To the reader: each result here is what a machine-learned model estimates the named functional would give, not a calculation or measurement. Some random noise has been added.

Next is O on the Sb sublattice and a single Zr atom replacing Ga on neighbouring sites in zinc-blende GaSb, where surrogate HSE06 puts the binding energy (cost of moving the two defects far apart, all species neutral) at about 1.8 eV.
Turning to P occupying one Al site as a nearest neighbour of Ag at an interstitial site in AlN (P63mc), the surrogate HSE06 neutral-pair binding energy (positive when the pair is more stable than its separate neutral parts) amounts to 1.3 eV.
For the minimum segregation energy (interface minus semiconductor interior, at the most favourable site) for the Ti_i defect at an interface site in the TaGe2 (CrSi2 type)/Si(110) stack (remark: an idealized interface), the surrogate r2SCAN value is -2.3 eV.
[surrogate r2SCAN] The separation energy per unit area (after relaxation, impurity kept on the side that minimizes the energy) for the Ag(111)/Fe2P-type Pd2Si(11-21) interface with H at a dose of 5.6e14 cm^-2 (remark: not checked against measurements) is 1.6 J/m².
Q: What is the surrogate r2SCAN dopant segregation energy (positive if the dopant prefers the semiconductor interior to every interface site) for the Hf_i defect where V3Ge meets Si(111) (remark: an idealized interface)? A: about -3.3 eV.
Surrogate HSE06 | a defect pair in Ge (Fd-3m) with the Co interstitial next to substitutional Bi on the Ge site | pair dissociation energy (energy needed to split the neutral pair into isolated neutral defects) | 0.2 eV
Surrogate r2SCAN puts the interface segregation energy (referenced to the dopant inside the semiconductor, negative if the best interface site attracts it) for an interface between WNi4 and Si(110) containing an interstitial Ni atom (remark: an idealized interface) at -1.6 eV.
For a vacancy decorated with one Te and three C on adjacent substitutional sites in Ge (Fd-3m), the total binding energy (neutral cluster relative to all its separate neutral parts, positive if bound) expected from surrogate HSE06 is about 3.2 eV.
For the Bi(0001)/BaO-ended BaTiO3(001) (cubic perovskite structure) interface after the addition of 1 ML of S (remark: not checked against measurements), the relaxed separation work (lower of the values for leaving the impurity on the film or on the substrate) expected from surrogate r2SCAN is 0.2 J/m².
System: Re on Si(111) with one Zn atom in place of a host Si atom at the interface (remark: an idealized interface); functional: surrogate r2SCAN; segregation energy (minimum dopant energy over interface sites minus its energy within the semiconductor): about -1.4 eV.
With surrogate HSE06, the neutral-interstitial binding energy for one Ti atom in an interstitial position trapped by a cluster of two Si substituted next to a vacancy in germanium is about 2.9 eV.
With surrogate HSE06, the binding energy for Sr at a site normally held by Ge next to the F interstitial in germanium (remark: all defects neutral) is 1.8 eV.
For Te occupying one F site and S occupying one F site side by side in fluorite CaF2, surrogate HSE06 gives the neutral-pair binding energy (positive when the pair is more stable than its separate neutral parts) as 2.15 eV.
The relaxed work of separation (cost per unit area of detaching the film, with the impurity on the more favourable face) that surrogate r2SCAN assigns to a film of Ir(001) on Al2O3(100) (β-gallia structure) with B impurities at 6.1e14 cm⁻² at the interface (remark: not checked against measurements) is about 0.3 J/m2.
Evaluating the pair binding energy (neutral charge states, negative if unbound) for the first-neighbour pair formed by the Sn_W substitutional defect and the Ru interstitial in bulk 2H-WS2 with surrogate HSE06 gives 1.4 eV.
With exchange and correlation described by surrogate HSE06, the incremental interstitial binding energy for the defect in germanium made by adding the B interstitial to the dopant-decorated vacancy B2V (remark: all defects neutral) is 5.1 eV.
For a system consisting of one Pt atom in an interstitial position at the interface between HfSi and Ge(110) (remark: an idealized interface), the surrogate r2SCAN segregation energy per dopant atom is -3.1 eV.
